# Machine-learning estimates (not first-principles results)

crystal; method; remark; result
orthorhombic AlTaO4(010)/InSe(0001) (P6_3/mmc) heterojunction; ML-r2SCAN+rVV10 with HSE06 band edges; -; Ev(AlTaO4) - Ev(InSe) -1.77 eV
chalcopyrite AgGaTe2(110)/cubic InAs(110) heterojunction; ML-r2SCAN+rVV10 with HSE06 band edges; -; Ev(AgGaTe2) - Ev(InAs) 0.03 eV
zinc-blende ZnTe(110)/trigonal La2O3(0001) heterojunction; ML-r2SCAN+rVV10 with HSE06 band edges; -; Ev(ZnTe) - Ev(La2O3) 1.94 eV
I4/m CsAgO(101) on Pm-3m BaSnO3(100); ML-r2SCAN+rVV10 with HSE06 band edges; -; Ev(CsAgO) - Ev(BaSnO3) 0.84 eV
tetragonal KrF2(112)/tetragonal CuInSe2(110) heterojunction; ML-r2SCAN+rVV10 with HSE06 band edges; -; Ev(KrF2) - Ev(CuInSe2) -2.44 eV
cubic NaBr(110)/tetragonal Bi2OS2(001) heterojunction, lattice match 2; ML-r2SCAN+rVV10 with HSE06 band edges; -; Ev(NaBr) - Ev(Bi2OS2) -1.53 eV
cubic Th3P4(110)/double perovskite Ca3WO6(010) heterojunction; ML-r2SCAN+rVV10 with HSE06 band edges; -; Ev(Th3P4) - Ev(Ca3WO6) 3.52 eV
R-3m NaTmS2(10-14) on F-43m BAs(110); ML-r2SCAN+rVV10 with HSE06 band edges; 4f levels left out; Ev(NaTmS2) - Ev(BAs) -1.39 eV